Estimates, from a fitted model

# ML-estimated lattice parameter a [ångströms]; ML-estimated thermal conductivity [W/(m K)]; ML-estimated mean atomic volume [Å^3]
strontium chromium phosphide SrCr₂P₂ [I4/mmm]: 3.787 18.0 18.15
holmium magnesium silicide Ho₁₂Mg₃Si₄ [I4̄3d]: 10.47 1.19 25.7
cobalt cesium telluride CoCsTe₂ [I4̄m2]: 4.643 2.13 33.7
YAg4In8 [I4/mmm]: 9.46 23.8 22.0
InZnCo2 [Fm-3m]: 5.207 51 13.72
LuSi3 [Pm-3m]: 4.260 28.6 16.49
Ba₂Cu₂Ca(SO)₂ [I4/mmm]: 4.174 1.47 18.66
ScFe₂AsO₆ [R3c]: 6.79 3.73 11.44
Ce3Sn12Ru4 [P63/mmc]: 9.46 2.61 22.6
Ag2SeBr6 [Fm-3m]: 9.08 0.377 28.5
cesium gold selenide Cs₃AuSe₂ [R3̄c]: 9.64 0.59 42.9
La₀.₄Cr₀.₆ intermetallic [Im3̄m]: 7.03 3.06 21.6
TaW₂ intermetallic [Fd3̄m]: 6.87 39.8 16.93
K2Si4S9 [P-3c1]: 9.21 1.92 23.9
Sm₂Ni₂Pb intermetallic [P4/mbm]: 7.49 16.8 21.5
Ce3Sb4Pd3 [I-43d]: 9.62 1.57 23.9